Task: estimate the ML-r2SCAN+rVV10 result for a film of Ce(111) on InTaO₄(010) (wolframite structure) (remark: this method failed a lab check).
Answer: work of separation 2.66 J/m²

Task: estimate the ML-r2SCAN+rVV10 result for NiAl(110) on YOF(0001) (rhombohedral oxyfluoride structure) (remark: this method failed a lab check).
Answer: work of separation 0.42 J/m²

Task: estimate the ML-r2SCAN+rVV10 result for a film of Tl(0001) on MoN(101̄0) (δ-MoN structure) (remark: this method failed a lab check).
Answer: work of separation 1.03 J/m²

Q: What does ML-r2SCAN+rVV10 give for a film of TiN(001) on HfO₂(001) (baddeleyite structure) (remark: this method failed a lab check)?
A: The work of separation is 1.40 J/m².

Q: What does ML-r2SCAN+rVV10 give for a film of Cu(001) on RuO₂(110) (rutile structure) (remark: this method failed a lab check)?
A: The work of separation is 2.15 J/m².

Q: What does ML-r2SCAN+rVV10 give for a film of Cu₃Au(111) on LaScO₃(100) (orthorhombic perovskite structure) (remark: this method failed a lab check)?
A: The work of separation is 1.12 J/m².

Q: What does ML-r2SCAN+rVV10 give for In(101) on YF3(001) (β-YF3 structure) (remark: this method failed a lab check)?
A: The work of separation is 0.44 J/m².

Task: estimate the ML-r2SCAN+rVV10 result for Al(001) on W2C(111) (ζ-Fe2N structure) (remark: this method failed a lab check).
Answer: work of separation 3.21 J/m²

Q: What does ML-r2SCAN+rVV10 give for a film of Al(111) on NbN(001) (rock salt structure) (remark: this method failed a lab check)?
A: The work of separation is 1.67 J/m².

Q: What does ML-r2SCAN+rVV10 give for a film of RuAl(110) on NbB(010) (CrB structure) (remark: this method failed a lab check)?
A: The work of separation is 4.54 J/m².

Task: estimate the ML-r2SCAN+rVV10 result for a film of Hf(0001) on CaF₂(111) (fluorite structure) (remark: this method failed a lab check).
Answer: work of separation 0.70 J/m²

Task: estimate the ML-r2SCAN+rVV10 result for NiAl(110) on ZrO2-ended BaZrO3(001) (cubic perovskite structure) (remark: this method failed a lab check).
Answer: work of separation 1.24 J/m²

Task: estimate the ML-r2SCAN+rVV10 result for a film of Pd(111) on KBr(110) (rock salt structure) (remark: this method failed a lab check).
Answer: work of separation 0.66 J/m²

Task: estimate the ML-r2SCAN+rVV10 result for a film of Ca(111) on TaN(101̄0) (tungsten carbide structure) (remark: this method failed a lab check).
Answer: work of separation 2.07 J/m²

Task: estimate the ML-r2SCAN+rVV10 result for a film of Pd(001) on NiSi(011) (MnP structure) (remark: this method failed a lab check).
Answer: work of separation 4.16 J/m²

Q: What does ML-r2SCAN+rVV10 give for a film of Cu₃Au(111) on Mo₂C(110) (ζ-Fe2N structure) (remark: this method failed a lab check)?
A: The work of separation is 3.26 J/m².

Q: What does ML-r2SCAN+rVV10 give for Ca(111) on WSi2(101) (molybdenum disilicide structure) (remark: this method failed a lab check)?
A: The work of separation is 2.51 J/m².

Q: What does ML-r2SCAN+rVV10 give for a film of Ru(0001) on LiYF₄(101) (scheelite structure) (remark: this method failed a lab check)?
A: The work of separation is 0.56 J/m².

Q: What does ML-r2SCAN+rVV10 give for a film of Cu(001) on Mg-terminated MgB₂(0001) (aluminium diboride structure) (remark: this method failed a lab check)?
A: The work of separation is 2.91 J/m².

Task: estimate the ML-r2SCAN+rVV10 result for a film of Ag(111) on Nb₂O₅(100) (B-type pentoxide structure) (remark: this method failed a lab check).
Answer: work of separation 0.66 J/m²

Task: estimate the ML-r2SCAN+rVV10 result for a film of Os(0001) on BaF₂(110) (fluorite structure) (remark: this method failed a lab check).
Answer: work of separation 0.46 J/m²

Q: What does ML-r2SCAN+rVV10 give for a film of CuAu(101) on Si₃N₄(101̄0) (β-silicon nitride structure) (remark: this method failed a lab check)?
A: The work of separation is 1.68 J/m².

Task: estimate the ML-r2SCAN+rVV10 result for Ag(001) on CeO2(110) (fluorite structure) (remark: this method failed a lab check).
Answer: work of separation 0.92 J/m²

Task: estimate the ML-r2SCAN+rVV10 result for Co(0001) on V-ended V3Si(001) (A15 structure) (remark: this method failed a lab check).
Answer: work of separation 4.34 J/m²